Surrogate-model predictions for possibly hypothetical materials.

ML-HSE06 + spin-orbit coupling run on InxGa1−xP (x = 0.6875)/Ge interface (substrate: AlAs(001)) (remark: this method failed a lab check) finished: VBM of In0.6875Ga0.3125P relative to Ge = -0.93 eV